1. 1L MoSe2 contacted by Rh(100): ML-r2SCAN+rVV10 with HSE06 band edges (remark: this method failed a lab check) electron Schottky barrier 0.90 eV
2. 1L PdSe2 contacted by Mo(110): ML-r2SCAN+rVV10 with HSE06 band edges (remark: this method failed a lab check) electron Schottky barrier 1.12 eV
3. monolayer BiOCl on Zn(10-10): ML-r2SCAN+rVV10 with HSE06 band edges (remark: this method failed a lab check) electron Schottky barrier -0.22 eV
4. monolayer GaSe on Nb(110): ML-r2SCAN+rVV10 with HSE06 band edges (remark: this method failed a lab check) electron Schottky barrier 1.47 eV
5. 1L WS2 contacted by Ir(100): ML-r2SCAN+rVV10 with HSE06 band edges (remark: this method failed a lab check) electron Schottky barrier 0.94 eV
6. 1L phosphorene contacted by Sc(10-10): ML-r2SCAN+rVV10 with HSE06 band edges (remark: this method failed a lab check) electron Schottky barrier 1.03 eV
7. 1L SnSe2 contacted by TiN(100): ML-r2SCAN+rVV10 with HSE06 band edges (remark: this method failed a lab check) electron Schottky barrier 0.01 eV
8. monolayer PdSe2 on Ir(100): ML-r2SCAN+rVV10 with HSE06 band edges (remark: this method failed a lab check) electron Schottky barrier 1.02 eV